Surrogate-model predictions

| Crystal | Space group | System | Method | Result |
|---|---|---|---|---|
| zinc-blende ZnS | - | +1 state of vacancy-mediated F_S (V_S partner) | surrogate HSE06 | migration barrier 2.59 eV |
| zinc-blende AlAs | - | Mo_int [0] | estimated HSE06 | migration enthalpy 1.62 eV |
| SnO2 | P42/mnm | Lu migration by the interstitial mechanism, rutile, charge +3 | ML-estimated r2SCAN | rate-limiting migration barrier 1.5 eV |
| zinc-blende GaSb | - | substitutional W on the Ga sublattice diffusing with a Ga vacancy, q = -2 | surrogate r2SCAN | rate-limiting migration barrier 1.92 eV |
| LaAlO3 | - | interstitially diffusing N in the +1 charge state, rhombohedral | surrogate HSE06 | migration energy 2.22 eV |
| BeO | P63mc | C interstitial, q = 0, wurtzite | ML-r2SCAN | activation energy for migration 1.77 eV |
| InGaAs2 | - | +4 state of Si interstitial, ordered zinc-blende | estimated r2SCAN | diffusion barrier 1.42 eV |
| bixbyite In2O3 | - | Cr(i) in the +2 charge state | surrogate r2SCAN | migration barrier 1.16 eV |
| InP | - | C_P + V_P complex [0], zinc-blende | ML-estimated r2SCAN | migration barrier 2.31 eV |
| HfO2 | Pca21 | interstitial Mn atoms carrying total charge +2, polar orthorhombic | ML-predicted r2SCAN | hopping barrier for long-range diffusion 2.71 eV |
| ZrO2 | - | Al_Zr with a neighbouring V_Zr with charge -5, monoclinic | ML-estimated r2SCAN | kinetic barrier to long-range diffusion 2.23 eV |
| Ag | - | Ag-site In with an adjacent Ag vacancy, fcc | ML-predicted r2SCAN | migration energy 0.66 eV |